Q: What does ML-r²SCAN on a learned potential's paths give for vacancy-mediated Gd self-diffusion in Gd$_{2}$NbO$_{5}$ (C2/m) (ion charge: 3, path: the easiest)?
A: The E$_{m}$ is 2.5 eV.

Q: What does ML-r²SCAN on a learned potential's paths give for interstitial S diffusion in ZnBeS$_{2}$ (Pmc2$_{1}$) (path: the easiest)?
A: The E$_{m}$ is 0.4 eV.

Q: What does ML-r²SCAN on a learned potential's paths give for B migration by the vacancy mechanism in Fe2B7 (Pbam) (path: the easiest)?
A: The E$_{m}$ is 0.8 eV.

Task: estimate the ML-HSE06 on a learned potential's paths result for interstitial Se diffusion in Al$_{10}$Tl$_{7}$Te$_{5}$Se$_{14}$ (I4/mcm) (path: the easiest).
Answer: E$_{m}$ 0.6 eV

Task: estimate the ML-r²SCAN on a learned potential's paths result for interstitial N diffusion in ZrNb$_{3}$N$_{3}$ (Pm-3m) (path: the easiest).
Answer: E$_{m}$ 1.6 eV

Task: estimate the ML-HSE06 on a learned potential's paths result for vacancy-mediated O self-diffusion in HfRu$_{2}$PtO$_{8}$ (P4/ncc) (ion charge: -2, path: the easiest).
Answer: E$_{m}$ 1.4 eV

Task: estimate the ML-HSE06 on a learned potential's paths result for vacancy-mediated Ag self-diffusion in NaHfAg$_{3}$Se$_{2}$S$_{2}$ (Pmmn) (ion charge: 2, path: the easiest).
Answer: E$_{m}$ 0.2 eV

Q: What does ML-HSE06 on a learned potential's paths give for vacancy-mediated Ca self-diffusion in CaSiO$_{3}$ (R32) (ion charge: 2, path: the easiest)?
A: The E$_{m}$ is 1.6 eV.